the SiO₂/InGaAs₂ interface was studied in ML-r2SCAN with hybrid band edges, after melting in r2SCAN (remark: this method failed a lab check), where its CBM of the insulator relative to the semiconductor equals 4.61 eV.
Co₄Fe₈Ti₉Hf₃ (P6̄m2) was studied in ML-DFT (r2SCAN), where its compression modulus equals 139 GPa.
La₂Si₈Ru₉C₅ (I4/mmm) was studied in ML-DFT (r2SCAN), where its modulus of rigidity (G) equals 115 GPa.
Ca₄PoTe₃O₁₂ (R3̄) was studied in ML-hybrid DFT (HSE06), where its formation energy equals -1.86 eV/atom.
Within ML-r2SCAN+rVV10 with HSE06 band edges, Sr on Ag's site in Nb2AgAsSe12 (C2) (in the growth that favours it most) (remark: further charges may be stable) is found to have a formation energy for EF in the middle of the band gap of 1.39 eV.
CrAg₂Se₄ (I4̄2m) was studied in ML-r2SCAN+rVV10 (remark: without LO-TO splitting), where its highest phonon wavenumber at q = 0 (without LO–TO splitting) equals 344 cm⁻¹.
MgK₂GeO₄ (Pca2₁) was studied in ML-DFT (r2SCAN), where its hole mass equals 10.3 m_0.
Within ML-r2SCAN+rVV10, RbSbSeS (P1̄) is found to have a modulus of rigidity (G) of 8.6 GPa.
Ni as a dilute alloying solute in Pd (palladium) (Fm3̄m) was studied in ML-DFT (r2SCAN), where its solution enthalpy referenced to the pure solute element equals 0.03 eV.
Within ML-r2SCAN+rVV10 with HSE06 band edges, monolayer BiOCl/Pt₃Sn(111) (remark: this method failed a lab check) is found to have a Schottky barrier Φn of 0.28 eV.
Within ML-r2SCAN+rVV10, monolayer GeS/As(0001) is found to have an energy per unit area to separate the interface into unrelaxed slabs of 0.32 J/m^2.
Within ML-DFT (r2SCAN), a (001)-oriented surface of GaCsTeSe (C2/c) is found to have an ionization potential (IP) of 4.70 eV.
The (100) surface of Ca5InAl2 (I4/mcm) was studied in ML-DFT (r2SCAN), where its surface formation energy equals 0.68 J/m^2.
Within ML-r2SCAN+rVV10, Th₂YAs₃ (C2/m) is found to have a compression modulus of 100 GPa.
amorphous Zn40In38Sn22 oxide was studied in ML-r2SCAN+rVV10 (remark: a learned potential made the glass), where its tensile modulus equals 108 GPa.
Li5PbAl3F18 (P-1) was studied in ML-hybrid DFT (HSE06), where its predicted band-gap energy equals 5.44 eV.